Surrogate-model predictions

| Compound | Functional | Separation work [J m⁻²] |
|---|---|---|
| Al4C3(0001)/SnO2(101) | ML-r²SCAN+rVV10 | 1.71 |